Surrogate-model predictions

crystal; space group; case; functional; result
β-Ga2O3; C2/m; Mo on Ga's site next to N on O's site; surrogate HSE; pairing energy (energy cost of separating the pair) for Fermi level in the middle of the gap 1.12 eV
diamond-cubic carbon; Fd-3m, No. 227; migration of the Be interstitial, 2+ charge state; ML-predicted r²SCAN; migration barrier 1.59 eV
w-aluminum nitride; -; In–Hf defect pair (In_Al–Hf_Al); estimated HSE; pairing energy (energy cost of separating the pair) for (Hf_Al-In_Al) (q = 0) from Hf_Al (q = 0) + In_Al (q = 0) 0.14 eV
zircon-type hafnium silicate; -; N–C defect pair (N_i–C_Si); ML-estimated HSE; pairing energy (energy cost of separating the pair) for (C_Si-N_i) (q = -1) from C_Si (q = 0) + N_i (q = -1) 1.44 eV